Crystal; Space group; Case; Theory; Remark; Result
magnesium metagermanate; R3̄, No. 148; Mg-on-Ge antisite; ML-hybrid DFT (HSE06); further charges may be stable; transition level above valence band (0/-1) 1.27 eV
MgSe(100) (Fm3̄m)/Mo₃Te₄(101̄1) (R3̄) interface; -; -; ML-r²SCAN+rVV10; this method failed a lab check; work of separation 0.40 J/m²
GeBiTe; Pnna, No. 52; -; ML-r²SCAN+rVV10; without LO-TO splitting; highest zone-center phonon frequency 243 cm⁻¹
single-layer HfSe₂ in contact with In(001); -; -; ML-r²SCAN+rVV10 with HSE06 band edges; this method failed a lab check; electron barrier 0.21 eV